Zn3Al on amorphous ZrO2 by ML-r²SCAN (remark: a learned potential made the glass) -> ideal work of separation with unrelaxed surfaces 1.37 J/m^2
largely disordered YRu/amorphous ZrO$_{2}$ by ML-r²SCAN (remark: a learned potential made the glass) -> ideal work of separation with unrelaxed surfaces 4.57 J/m^2